Predictions of a model fitted to DFT for possibly hypothetical materials:

ML-RPBE run on corundum iridium sesquioxide(011̄2) finished: energy of adsorption of OH (GGA-RPBE) = 0.13 eV
ML-BEEF-vdW, on RPBE's structures run on rhombohedral Ag₃Cu₂(0001) [R3̄m] finished: ΔE_CO* (BEEF-vdW) = -0.11 eV
ML-DFT (r2SCAN) run on trigonal Co₆Ge₄InNi₁₀(0001) [P3̄m1] finished: H₂O adsorption energy using the regularized-restored SCAN (r²SCAN) functional = -0.45 eV
ML-RPBE run on tetragonal GaO₆Pb₂Sb(100) [I4/m] finished: DFT-RPBE adsorption energy E_ads of H = -0.62 eV
an ML model of the study of adsorption in HSE06+D4 (starting from r2SCAN's structures) run on monoclinic CoPt₈Rh₂(001) [C2/m] finished: H adsorption energy (HSE06+D4) = -0.64 eV
an ML model of the study of adsorption in HSE06 (starting from r2SCAN+rVV10's structures) run on tetragonal ordered Cu₂W₀.₅Mo₀.₅Bi(001) [P4/mmm] finished: HSE06-calculated sulfur adsorption energy ΔE_S = -0.26 eV
ML-RPBE run on orthorhombic magnesia(010) [Pmmn] finished: DFT-RPBE adsorption energy E_ads of H = 1.27 eV
ML-RPBE run on tetragonal Ga₂LaNi₆(101) [P4/mmm] finished: DFT-RPBE adsorption energy E_ads of O = -0.82 eV